Surrogate-model predictions

Crystal	Functional	Remark	Result
interface between K(110) and ReB$_{2}$(10−10)	surrogate r2SCAN+rVV10	this method has passed no lab check, and failed one on pairs that react	interface separation energy 1.58 J/m²
orthorhombic PtSi(100)/rhombohedral LiPb(11-20) interface	surrogate r2SCAN+rVV10	-	work of separation per unit area 1.67 J/m²
orthorhombic NiSi(001)/cubic SrTl(100) interface	surrogate r2SCAN+rVV10	-	work of separation per unit area 2.11 J/m²
Fddd TiGe2(111) on Ibam Ti6Ge5(011)	surrogate r2SCAN+rVV10	-	work of separation per unit area 3.12 J/m²